Note: every value here is a machine-learned estimate of the named method's result; none was calculated or measured. Some random noise has been added.

The pairing energy (isolated neutral defects minus neutral pair, positive if bound) that surrogate HSE06 assigns to the first-neighbour pair formed by the Cl interstitial and substitutional Bi on the Ge site in germanium is about 0.2 eV.
If you need the neutral binding energy (referenced to the two isolated neutral defects, positive if pairing is favoured) for a defect pair in Ge with one P atom in place of a host Ge atom next to the Cd-on-Ge substitution, surrogate HSE06 gives 1.7 eV.
Note on a vacancy decorated with one Bi on adjacent substitutional sites in germanium after capturing interstitial F (remark: all defects neutral): incremental interstitial binding energy with surrogate HSE06 is 1.5 eV.
Entry for a pair of adjacent defects in germanium comprising the Zn_i defect and an extra Ti atom between lattice sites (remark: all defects neutral): surrogate HSE06 defect-pair binding energy = 1.2 eV.
Within surrogate HSE06, the interstitial detachment energy (cost of moving the added interstitial far from the cluster, all species neutral) for the defect in germanium made by adding interstitial Pd to a complex of one vacancy and one S on adjoining lattice sites comes to 2.7 eV.
Using surrogate HSE06, we find that the binding energy for SiGe, ordered as zinc blende (the real alloy is random) with a single Zr interstitial sitting right next to the Re_Ge substitutional defect (remark: all defects neutral) is 2.1 eV.
Result for an interstitial Cl atom added to a dopant-vacancy complex of composition Se3V in germanium, surrogate HSE06 level, trap binding energy (last interstitial only, all species neutral, positive if trapped): about 3.0 eV.
